Note: every value here is a machine-learned estimate of the named method's result; none was calculated or measured. Some random noise has been added.

[surrogate DFT (r2SCAN)] The segregation energy (energy change on moving the dopant from inside the semiconductor to its most stable interface site) for an extra Zn atom between lattice sites at the Si (001) face beneath a layer of a-CaO (remark: an idealized interface; a learned potential made the glass) is -2.7 eV.
For tetragonal zirconia-type ZrO2 (101) coated with Na (110), with 5.3 atoms/nm² of H at the boundary (remark: not checked against measurements), the surrogate DFT (r2SCAN) relaxed adhesion energy (work per area to split the interface, minimized over which surface keeps the impurity) is 0.9 J m-2.
Turning to a pair made of an interstitial iron atom and germanium on the molybdenum site (Fe_i–Ge_Mo) in 2H-MoS2 (P63/mmc), the surrogate hybrid DFT (HSE06) binding energy (positive if they attract) (between neutral defects) amounts to about 1.94 eV.
Next is the (S_i + Hf_i) complex in β-silicon nitride, where surrogate hybrid DFT (HSE06) puts the binding energy (positive if they attract) (between neutral defects) at 5.1 eV.
Result for Au (001) on VB (111) with a sheet density of 1.9e14 S atoms per cm² between them (remark: this method has passed no lab check, and failed one on pairs that react), surrogate r²SCAN+rVV10 level, relaxed work of separation: 2.1 J m-2.
This section concerns a nearest-neighbor Ag_Si–Ruᵢ pair in zinc-blende Si₀.₅Ge₀.₅ (compositionally ordered alloy), whose association energy (neutral defects, energy released on pairing) in surrogate hybrid DFT (HSE06) is 1.7 eV.
Note that the surrogate DFT (r2SCAN) bulk-to-interface transfer energy (dopant energy at the best interface site minus that in the semiconductor) for an extra Na atom between lattice sites placed at the a-Dy0.6Hf0.4O1.7-on-SiGe3 (001) interface (remark: an idealized interface; a learned potential made the glass) is -3.65 eV.
Going by surrogate DFT (r2SCAN), the relaxed work of separation (cost per unit area of detaching the film, with the impurity on the more favourable face) for the Cd (0001)/B-ended AlB2 (0001) interface with 0.14 ML of F (remark: not checked against measurements) should be about 0.8 J m-2.
Our surrogate hybrid DFT (HSE06) estimate of the complex binding energy for neutral pair from neutral constituents (isolated defects minus complex) for Ba on Ge's site next to Mg on Si's site in zinc-blende SiGe (F-43m, an ordered alloy) is 2.6 eV.
Estimated interstitial trapping energy (energy before capture minus energy after, neutral charge states throughout) for the Pt_i defect trapped by the CV complex in diamond-cubic germanium (surrogate hybrid DFT (HSE06)): 4.2 eV.
The surrogate r²SCAN+rVV10 number for the relaxed separation work (lower of the values for leaving the impurity on the film or on the substrate) of the Ag (001)/MgF2 (100) interface with 3.6 atoms/nm² of Al (remark: this method failed a lab check: a work of adhesion's change between two substrates) is 0.3 J m-2.
For the pairing energy (isolated neutral defects minus neutral pair, positive if bound) for an extra Ru atom on the monolayer with the W vacancy as its nearest neighbour in monolayer WSe2, the surrogate hybrid DFT (HSE06) value is 5.16 eV.
Estimated interstitial binding energy (relative to the existing neutral cluster and a distant neutral interstitial, positive if bound) for the complex formed when a single Cr interstitial joins a vacant site bordered by two Al in substitutional positions in diamond-cubic Ge (Fd-3m, cubic) (surrogate hybrid DFT (HSE06)): 2.4 eV.
Method: surrogate DFT (r2SCAN); property: work of separation (relaxed separated slabs minus the joined interface, per unit area, with the impurity on its preferred side); structure: Pd (001) bonded to SnO2 (101) with F at an areal density of 6.8 nm^-2 in between (remark: not checked against measurements); value: 1.7 J m-2.
